Estimated by a model fitted to DFT

* monoclinic NbAs$_2$(10$\bar{1}$)/tetragonal TiSb$_2$(101) junction: ML-r²SCAN+rVV10 interfacial work of separation 1.7 J/m2
* Cu3Au-type NbIr$_3$(110)/cubic ZrIr$_3$(100) junction: ML-r²SCAN+rVV10 interfacial work of separation 5.9 J/m2